Tc in W at 750 K by ML-r2SCAN -> free energy of segregation to grain boundaries -0.60 eV
YSi on BeTe(001) by ML-r2SCAN -> interface energy -0.27 J/m²
cubic LaTe(100)/cubic LaAlO3(110) interface by ML-r2SCAN+rVV10 with HSE06 band edges (remark: this method failed a lab check) -> electron barrier 0.34 eV
monoclinic barium yttrium tantalate [No. 12] by ML-r2SCAN -> static dielectric constant 35.6
hexagonal Mg3HfZr [No. 186] by ML-r2SCAN -> plasma frequency 3.17 eV
Ca solute in Cu at 500 K by ML-r2SCAN -> free energy of segregation to grain boundaries -1.39 eV
cubic MgPd(110)/fcc Au(111) junction by ML-r2SCAN+rVV10 (remark: this method failed a lab check) -> work of separation 2.53 J/m²
orthorhombic Ba5TeSe4 [No. 71] by ML-HSE06 -> estimated band gap 2.57 eV
monoclinic NbSeCl3 [No. 13], Li_{i} by ML-DD-RSH-CAM (remark: further charges may be stable) -> transition level above valence band (+1/0) 1.96 eV
monoclinic Tl2UO2F4 [No. 12] by ML-r2SCAN+rVV10 -> formation energy -2.85 eV/atom
In0.125Al0.375Ga0.5N/In0.0625Ga0.9375N on Al0.75Ga0.25N(0001) by ML-HSE06 with spin–orbit coupling (remark: this method failed a lab check) -> electron barrier from the first layer into the second -0.20 eV
Bi(0001)/rock salt-structured NaF(110) by ML-r2SCAN+rVV10 with HSE06 band edges -> electron barrier 4.17 eV